Machine-learning estimates, not calculations

monoclinic Pt5Se4(001)/fcc Th(111) was studied in ML-estimated r²SCAN+rVV10, where its work of separation per unit area equals 2.79 J/m².
I4/mcm W5Si3(110) on P3121 AlAsO4(10-12) was studied in ML-estimated r²SCAN+rVV10 (remark: this method failed a lab check: work of separation), where its work of separation per unit area equals 2.96 J/m².
Within ML-estimated r²SCAN+rVV10, CrB-type NiB(111)/tetragonal BAsO4(100) (remark: this method failed a lab check: work of separation) is found to have a work of separation per unit area of 0.84 J/m².
Within ML-estimated r²SCAN+rVV10, P-6m2 WN(0001) on Pm-3m CsPbBr3(100) (remark: this method failed a lab check: work of separation) is found to have a work of separation per unit area of 1.18 J/m².